Approximate values: calculated results with some random noise added.

As for monolayer tin monosulfide stacked on monolayer molybdenum disulfide (remark: this method failed a lab check: barrier for holes), the hole barrier from the lower sheet into the upper with approximate r²SCAN+rVV10 with HSE06 band edges comes out at -1.03 eV.
The transition level above valence band (-1/-2) obtained with approximate DFT-HSE06 for Si on B's site next to a vacancy of N in BN (F-43m) is 4.08 eV.
We report the approximate r²SCAN (VASP, relaxed, spin orbit: False) segregation energy from the bulk for In for Si in the film (site 11, with 7 Ti and 2 Si as neighbours) at a contact of amorphous Ti0.50Si0.50 on Si, sample 7 as about -0.24 eV.
Property: electron barrier; system: a film of V2Ga5 on zinc oxide (10-10) (remark: this method failed its lab check); approximate r²SCAN with HSE06 band edges value: about -0.70 eV.
